These calculated values have been blurred a little, so none is exact

β-silicon carbide, complex of substitutional P on the Si site and a missing C atom (P_Si–v_C)
functional: approximate DFT-HSE06
pairing energy (P_Si^+1 + v_C^0 → (P_Si-v_C)^+1, positive means attraction): 0.56 eV

zircon-type ZrSiO4, complex of substitutional N on the O site and substitutional Y on the Zr site (N_O–Y_Zr)
functional: approximate DFT-HSE06
pairing energy (N_O^+1 + Y_Zr^-1 → (N_O-Y_Zr)^0, positive means attraction): 0.29 eV

diamond cubic silicon (No. 227), complex of Au at a substitutional site and a H interstitial (Au_Si–H_i)
functional: approximate DFT-HSE06
pairing energy (Au_Si^-1 + H_i^+1 → (Au_Si-H_i)^0, positive means attraction): 0.95 eV

monoclinic hafnium oxide (No. 14), complex of substitutional Lu on the Hf site and substitutional S on the O site (Lu_Hf–S_O)
functional: approximate DFT-HSE06
remark: Lu_Hf–S_O(+7) may not be converged; S_O(+8) may not be converged; a level of Lu_Hf–S_O may be missing
pairing energy (Lu_Hf^-1 + S_O^+8 → (Lu_Hf-S_O)^+7, positive means attraction): 1.48 eV

β-gallium oxide (No. 12), complex of substitutional Fe on the Ga site and substitutional Ge on the Ga site (Fe_Ga–Ge_Ga)
functional: approximate DFT-HSE06
pairing energy (Fe_Ga^-1 + Ge_Ga^+1 → (Fe_Ga-Ge_Ga)^0, positive means attraction): 0.4 eV

α-Al2O3 (R-3c), Ti on Al's site next to Zr on Al's site
functional: approximate DFT-HSE06
pairing energy (Ti_Al^+1 + Zr_Al^+1 → (Ti_Al-Zr_Al)^+2, positive means attraction): -0.3 eV

zincblende indium phosphide, complex of substitutional Be on the In site and a H interstitial (Be_In–H_i)
functional: approximate DFT-HSE06
pairing energy (Fermi energy at the valence band edge, positive means attraction): 0.59 eV

HfZrO4 (Pc), Sr on Hf's site next to interstitial H, an ordered alloy
functional: approximate DFT-HSE06
pairing energy (Fermi energy at mid-gap, positive means attraction): 1.02 eV

IGZO (No. 10), complex of substitutional W on the In site and a missing Ga atom (W_In–v_Ga), long-range-ordered alloy
functional: approximate DFT-HSE06
remark: W_In–v_Ga can rearrange into a lower defect; W_In(+3) may not be converged; v_Ga(-2) can rearrange into a lower defect; v_Ga can rearrange into a lower defect
pairing energy (W_In^+3 + v_Ga^-2 → (W_In-v_Ga)^+1, positive means attraction): 2.72 eV

bixbyite indium oxide (No. 206), complex of substitutional N on the O site and substitutional Si on the In site (N_O–Si_In)
functional: approximate DFT-HSE06
remark: N_O–Si_In(+5) has rearranged away from the named sites; N_O–Si_In(+5) may not be converged; the host may rearrange around N_O–Si_In(+5)
pairing energy (N_O^+4 + Si_In^+1 → (N_O-Si_In)^+5, positive means attraction): 0.61 eV

A-type lanthanum oxide, oxygen divacancy (v_O–v_O)
functional: approximate DFT-HSE06
pairing energy (v_O^+1 + v_O^+2 → (v_O-v_O)^+3, positive means attraction): -0.15 eV